Machine-learning estimates, not calculations

ML-estimated r2SCAN+rVV10 gives a tetragonal MnAl(201)/monoclinic MoO2(010) stack a work of separation of 2.5 J/m².

ML-estimated r2SCAN+rVV10 predicts that a cubic CaS(100)/tetragonal CuInS2(110) stack has a work of separation of 0.4 J/m².

ML-estimated r2SCAN+rVV10 predicts that I4/mmm SrGa4(112) on P4/mmm Sr2Nb5O9(001) has a work of separation of 0.9 J/m².

ML-estimated r2SCAN+rVV10 gives a delafossite PtCoO2(0001)/orthorhombic SrCO3(100) stack (remark: this method failed a lab check: work of separation) a work of separation of 1.7 J/m².

ML-estimated r2SCAN+rVV10 gives the Pb(111)/CoSi(110) (FeSi type) interface (remark: this method has passed no lab check, and failed one on pairs that react) a work of separation of 1.3 J/m².

ML-estimated r2SCAN+rVV10 predicts that a hexagonal SrPd5(10-10)/cubic PbSe(100) stack (remark: this method failed a lab check: work of separation) has a work of separation of 1.7 J/m².

ML-estimated r2SCAN+rVV10 gives a tetragonal ZnSnAs2(110)/TiO2(101) [P42/mnm] stack a work of separation of 0.6 J/m².

ML-estimated r2SCAN+rVV10 predicts that the Cd(0001)/MoSi2(101) (molybdenum disilicide type) interface (remark: this method has passed no lab check, and failed one on pairs that react) has a work of separation of 1.5 J/m².